| compound | space group | system | method | remark | (-/0) acceptor level above the valence band [eV] |
|---|---|---|---|---|---|
| BaCu2GeS4 | P3221 | Cu vacancy | ML-hybrid DFT (HSE06) | further charges may be stable | 0.12 |
| Rb2PbW3O12 | R-3m, #166 | O interstitial | ML-hybrid DFT (HSE06) | further charges may be stable | 2.32 |
| MgSO3 | P2_1/m, #11 | Mg-site Ni | ML-r²SCAN with HSE06 band edges | further charges may be stable | 4.54 |
| HgZnTe2 | Pna2_1, #33 | Zn antisite on the Te site | ML-r²SCAN+rVV10 with HSE06 band edges | further charges may be stable | 0.85 |
| La2CuAlO6 | R-3, #148 | Al-site vacancy | ML-r²SCAN with HSE06 band edges | further charges may be stable | 0.97 |
| K2Ca2US6 | C2/m, #12 | U-site vacancy | ML-DD-RSH-CAM | further charges may be stable | 2.34 |
| MoFe2P12 | Pbcn, #60 | Mo-site vacancy | ML-hybrid DFT (HSE06) | further charges may be stable | 0.34 |
| Cd2SiTe4 | I-4, #82 | Te-site vacancy | ML-DD-RSH-CAM | further charges may be stable | 1.53 |
| Ta2SiO7 | C2/c | Si vacancy | ML-r²SCAN with HSE06 band edges | further charges may be stable | 2.07 |
| LuTaO4 | C2/c, #15 | Ta-site Zr | ML-r²SCAN with HSE06 band edges | further charges may be stable | 0.93 |
| BaSe3 | P-42_1m, #113 | Se-site Br | ML-DD-RSH-CAM | further charges may be stable | 1.28 |
| Zn4In12Se15S | F-43m, #216 | S-site Br | ML-hybrid DFT (HSE06) | further charges may be stable | 1.11 |
| HoBi2O4Cl | P4/mcc, #124 | O-site vacancy | ML-DD-RSH-CAM | further charges may be stable; 4f levels left out | 3.46 |
| CdInPS | R3m | Li on Cd's site | ML-DD-RSH-CAM | further charges may be stable | 0.19 |
| CaMgSi | Pnma | Mg vacancy | ML-hybrid DFT (HSE06) | further charges may be stable | 0.00 |
| Mg3SnSe4 | P-43m | Sn on Se's site | ML-hybrid DFT (HSE06) | further charges may be stable | 1.17 |
| CuZn3InSe5 | P2_1/c, #14 | Cu-site vacancy | ML-DD-RSH-CAM | further charges may be stable | 0.21 |
| CuBSe2 | Pna2_1, #33 | Se-site Br | ML-r²SCAN with HSE06 band edges | further charges may be stable | 1.81 |
| Li2CO2 | I4/mmm | interstitial O | ML-hybrid DFT (HSE06) | further charges may be stable | 3.00 |
| Mg2GeO4 | P-3m1, #164 | O-site vacancy | ML-hybrid DFT (HSE06) | further charges may be stable | 5.37 |
| chalcopyrite CuAlTe2 | - | Te-site N | ML-hybrid DFT (HSE06) | further charges may be stable | 0.05 |
| BS | R-3m | F on S's site | ML-r²SCAN+rVV10 with HSE06 band edges | further charges may be stable | 1.98 |
| AgCu2AsS4 | I-42m | C on As's site | ML-r²SCAN with HSE06 band edges | further charges may be stable | 0.08 |
| cubic Ca3N2 | - | N interstitial | ML-r²SCAN with HSE06 band edges | further charges may be stable | 1.71 |
| Ag2NO3F | C2/c, #15 | F-site vacancy | ML-r²SCAN with HSE06 band edges | further charges may be stable | 2.22 |
| CsK6Na2Al3H18 | R-3m, #166 | H-site vacancy | ML-DD-RSH-CAM | further charges may be stable | 5.11 |
| BaCa2O3 | P6_3/mmc, #194 | O-site N | ML-hybrid DFT (HSE06) | further charges may be stable | 2.16 |
| KAl2SbO6 | P1, #1 | Al-site Mg | ML-hybrid DFT (HSE06) | further charges may be stable | 1.17 |
| WSi2O7 | P4bm | V on Si's site | ML-r²SCAN with HSE06 band edges | further charges may be stable | 3.87 |
| rocksalt MgO | - | Mg-site Ni | ML-hybrid DFT (HSE06) | further charges may be stable | 5.33 |
| Ag3NbTe4 | P-43m, #215 | Nb-site Fe | ML-DD-RSH-CAM | further charges may be stable | 0.37 |
| ZnGaSN | Pmc2_1, #26 | Zn-site Ca | ML-DD-RSH-CAM | further charges may be stable | 3.70 |